Surrogate-model predictions

Formula; System; Functional; Remark; +1/0 transition level relative to the CBM (downward) [eV]
m-HfO2; Y_Hf-O_i complex; ML-predicted HSE06; shallow levels aren't counted; 4.49